# Surrogate-model predictions for known or invented materials (not first-principles results)

| formula | symmetry | functional | hole Fröhlich coupling constant |
|---|---|---|---|
| Y2Pb2O7 | Fd-3m | ML-r2SCAN | 3.3 |
| As2 Ca2 O1 Ra2 | #139 | ML-r2SCAN+rVV10 and r2SCAN | 1.32 |
| S3 Si1 Y1 | #162 | ML-r2SCAN+rVV10 and r2SCAN | 2.07 |
| O1 S1 Sr2 | #31 | ML-r2SCAN+rVV10 and r2SCAN | 3.6 |
| Ba2 O2 Si1 Te2 | #11 | ML-r2SCAN+rVV10 and r2SCAN | 2.26 |
| Ba5 F2 Fe4 O10 | #15 | ML-r2SCAN | 6.6 |
| U3Tl4Hg2O12 | C2221 | ML-r2SCAN | 4.1 |
| K4 Te2 Zn1 | #166 | ML-r2SCAN+rVV10 and r2SCAN | 7.8 |
| Ga2 Mg1 Se1 Te3 | #1 | ML-r2SCAN+rVV10 and r2SCAN | 0.66 |
| Ag1 Cs1 S2 | #122 | ML-r2SCAN | 2.73 |
| K1 Li1 O5 Pr1 Ta1 | #129 | ML-r2SCAN | 5.8 |
| F5 N2 Sb1 | #71 | ML-r2SCAN+rVV10 and r2SCAN | 15.2 |